Approximate values: calculated results with some random noise added.

The short answer is that the approximate DFT-r2SCAN E(+2/+1) - E_VBM for the (Mo_{In}–Mg_{In}) defect complex in cubic indium sesquioxide is about 1.8 eV.
Approximate DFT-HSE06 predicts the E(-1/-2) - E_VBM for the (v_{O}–Si_{Hf}) defect complex in ordered Hf0.5Zr0.5O2 (Pc, No. 7, ordered alloy) to be 5.1 eV.
Question: For the (C_{O}–C_{Al}) defect complex in alpha-aluminium oxide (remark: a level of C_Al–C_O may be missing), what is the E(-1/-3) - E_VBM in approximate DFT-r2SCAN? Answer: about 4.92 eV.
The E(-1/-2) - E_VBM that approximate DFT-HSE06 assigns to the (Y_{Hf}–F_{O}) defect complex in monoclinic hafnium dioxide (remark: at or just beyond a band edge in HSE06) is 6.20 eV.
In approximate PBE0, the E(+1/0) - E_VBM associated with the point defect Al_{Zr} in monoclinic zirconium oxide (remark: the host may rearrange around Al_Zr(+1)) is 0.63 eV.
For the point defect Zn_{Sn} in cassiterite (tin(IV) oxide), the E(-1/-2) - E_VBM expected from approximate DFT-r2SCAN is 0.8 eV.
Property: E(+1/0) - E_VBM; system: the (Sc_{Mg}–Al_{Mg}) defect complex in magnesium monoxide (MgO) (remark: at or just beyond a band edge in HSE06); approximate DFT-r2SCAN value: 5.58 eV.
Applied to the (O_{i}–H_{i}) defect complex in m-hafnium dioxide, approximate DFT-HSE06 gives the E(-1/-3) - E_VBM as 4.20 eV.
Here the E(0/-2) - E_VBM for the (Al_{Hf}–Al_{Hf}) defect complex in ordered Hf0.5Zr0.5O2 (Pc, No. 7, ordered alloy) (remark: the host may rearrange around Al_Hf–Al_Hf(0)) is given by approximate DFT-HSE06 as 1.6 eV.
Our approximate PBE0 estimate of the E(0/-2) - E_VBM for the (v_{Ge}–As_{Ge}) defect complex in rutile germanium oxide (remark: the host may rearrange around As_Ge–v_Ge(0); As_Ge–v_Ge can rearrange into a lower defect) is 1.62 eV.
Note on N on O's site next to a vacancy of O in wurtzite ZnO (P63mc): E(+1/-1) - E_VBM with approximate DFT-HSE06 is about 1.96 eV.
